Approximate values from a learned model for possibly hypothetical materials (not first-principles results).

When Mg2BiN (Imma) is calculated with ML-r²SCAN+rVV10, the plasma energy is 5.9 eV.
When K2 Mn1 O7 P2 (P4$_2$/mnm) is calculated with ML-r²SCAN+U, the shear modulus is 25 GPa.
When Ba1 N2 O2 Pt2 (Cmc2$_1$) is calculated with ML-r2SCAN meta-GGA, the effective mass (holes) is 1.4 m_e.
When Al1 Sc2 Y1 (Fm$\bar{3}$m) is calculated with ML-r2SCAN meta-GGA, the plasma energy is 2.9 eV.
When a Sb atom occupying a Se lattice site in Mg4 Se5 Zn1 (R3m) is calculated with an ML model of the study of a defect (r²SCAN+rVV10, against HSE06's band edges) (remark: further charges may be stable), the E$_f$(defect) at E$_F$ = (E$_V$ + E$_C$)/2 for the most favorable chemical potentials is 1.8 eV.
We ran ML-r²SCAN+rVV10 with HSE06 band edges on perovskite YScO$_3$ (100) on tetragonal Cu$_2$HgSiTe$_4$ (110) and found that its valence-band edge of YScO$_3$ above that of Cu$_2$HgSiTe$_4$ is -2.6 eV.
When the BiAl0.25Sc0.75O3/potassium tantalate heterojunction, strained to KNbO3 (001) is calculated with an ML model of a dielectric-dependent hybrid+SOC (remark: this method failed a lab check), the conduction-band edge of KTaO$_3$ above that of BiAl$_{0.25}$Sc$_{0.75}$O$_3$ is -0.4 eV.
We ran ML-r2SCAN meta-GGA on Cr7Sn8MoF40 (P-1) and found that its estimated energy band gap is 1.0 eV.
When a B atom occupying an O lattice site in Fe7 Ga1 O12 (C2/c) is calculated with ML-r²SCAN with HSE06 band edges (remark: further charges may be stable), the (0/−) CTL above the VBM is 2.5 eV.
We ran ML-r2SCAN meta-GGA on amorphous SiO2/HfO2 with an oxide layer of 75% Ga and 25% Be (remark: a learned potential made the glass; this method failed a lab check; the HfO2 is largely crystalline) and found that its Vth change is 0.13 V.
When a (001)-oriented Al1 Na3 P2 surface (Ibam) is calculated with ML-r2SCAN meta-GGA, the γ$_{surf}$ is 0.4 J m-2.
We ran ML-DFT (PBEsol) on Cu6 Sn5 Ti9 (P6$_3$/mmc) and found that its estimated energy band gap is 0.0 eV.